{"compound": "Rb2LiGaBr6", "space_group": "Fm-3m, cubic", "method": "ML-r2SCAN+rVV10", "density-of-states mass of conduction electrons [m_0]": 0.35}
{"compound": "Be16Zn3In9Cu42Si2", "space_group": "Pm", "method": "ML-r²SCAN", "real part of the dielectric function at 633 nm": -9.1}
{"compound": "LiRaAuF6", "space_group": "P21/c, monoclinic", "method": "ML-r2SCAN+U shifted to the HSE06 gap", "Abbe's number": 49.9}
{"compound": "TlBTe2", "space_group": "R-3m, rhombohedral", "method": "ML-r2SCAN+rVV10 shifted to the HSE06 gap", "long-wavelength birefringence": 0.247}
{"compound": "Ti6In2N", "space_group": "P-3m1, trigonal", "system": "neutral In-site vacancy (VIn)", "method": "ML-r²SCAN", "vacancy-induced change in total magnetic moment [μ_B]": 0.014}
{"compound": "TlBaZrF7", "space_group": "Cmcm", "method": "ML-r²SCAN", "effective hole mass for density of states calculations [m_0]": 9.0}
{"compound": "YHf4Sc3Al16", "space_group": "P4/mmm, tetragonal", "method": "ML-r²SCAN", "estimated band gap in the presence of spin-orbit coupling [eV]": 0.00}
{"compound": "Zn8OSe7", "space_group": "F-43m, cubic", "system": "neutral O-site vacancy (VO), oxygen chemical potential at its upper limit", "method": "ML-r²SCAN", "formation energy before relaxation [eV]": 4.32}
{"compound": "Hf4Zr4TePt10O", "space_group": "Pmmm, orthorhombic", "method": "ML-r²SCAN", "reflectance at the dip minimum [%]": 41.0}
{"compound": "AuGa4", "space_group": "Im-3m, cubic", "system": "neutral Ga-site vacancy (VGa), gallium chemical potential at its upper limit", "method": "ML-r²SCAN", "formation energy before relaxation [eV]": 1.00}
{"compound": "La2CuGa7", "space_group": "P4mm, tetragonal", "method": "ML-r²SCAN", "K/μ": 1.99}
{"compound": "InGaAs (In content 50%)/InAlAs (In content 31.25%) grown on GaAs(110)", "method": "ML-HSE06 + SOC", "estimated bandgap of In0.3125Al0.6875As [eV]": 1.57}
{"compound": "LaTiMn2Si2", "space_group": "P4mm, tetragonal", "method": "ML-r²SCAN", "longitudinal sound velocity [km/s]": 5.40}
{"compound": "CrIrZn5", "space_group": "P4/mmm, tetragonal", "method": "ML-r²SCAN", "density of states at the Fermi level [per eV per atom]": 0.309}
{"compound": "BSbH2O4", "space_group": "Pmn21, orthorhombic", "system": "T/K = 300", "method": "ML-r²SCAN", "median relaxation time of heat-carrying phonons [ps]": 8.4}
{"compound": "CaCuAs2", "space_group": "Pnma", "method": "ML-r²SCAN", "reflectance at 650 nm [%]": 33.4}